Estimates for ideal, clean interfaces

| compound | method | remark | work of separation [J/m²] |
|---|---|---|---|
| monoclinic Ta2Se3(10-1)/cubic CuBr(110) | ML-predicted r²SCAN+rVV10 | this method failed a lab check: work of separation | 0.29 |
| orthorhombic Ir2Si(001)/tetragonal Nb3Si(100) | ML-predicted r²SCAN+rVV10 | - | 4.49 |
| P4/mmm BaNb7O9(001) on Fddd TiSi2(010) | ML-predicted r²SCAN+rVV10 | - | 0.98 |
| rhombohedral Ni3S2(21-31)/tetragonal TiAlN2(001) [rock salt (100)] | ML-predicted r²SCAN+rVV10 | - | 1.72 |
| cubic YSe(100)/emplectite BiCuS2(001) | ML-predicted r²SCAN+rVV10 | this method failed a lab check: work of separation | 1.67 |
| cubic TiC(100)/rock-salt KF(100) | ML-predicted r²SCAN+rVV10 | this method failed a lab check: work of separation | 0.3 |
| cubic LuS(100)/cubic CoAl2O4(100) | ML-predicted r²SCAN+rVV10 | this method failed a lab check: work of separation | 2.6 |
| InSe(0001) [P6_3/mmc]/tetragonal Ba2SnO4(001) | ML-predicted r²SCAN+rVV10 | - | 0.32 |